Calculated results with some random noise added

Crystal & Case & Functional & Remark & Result \\
\hline
ordered zinc-blende In$_{0.5}$Ga$_{0.5}$As & diffusion of interstitial Pd, q=0 & approximate r2SCAN meta-GGA & - & migration barrier (within the (0 0 1) plane) 0.52 eV \\
diamond-cubic Ge & diffusion of interstitial Ar, q=0 & approximate HSE06 hybrid DFT & - & migration barrier (in all three dimensions) 1.46 eV \\
polar orthorhombic HfO$_{2}$ & diffusion of interstitial Cu, q=+2, unpaired electrons: 1 & approximate r2SCAN meta-GGA & - & migration barrier (along [0 0 1]) 1.96 eV \\
α-quartz GeO$_{2}$ & vacancy-mediated F diffusion on the O sublattice, q=+3 & approximate r2SCAN meta-GGA & The guest and the vacancy have formal charges of one sign, so they may repel, and be kept together only by the definition; In r2SCAN a form with the empty site further from the guest, or the host further rearranged, lies up to 0.2 eV below the lowest compact form & migration barrier (along [0 0 1]) 2.48 eV \\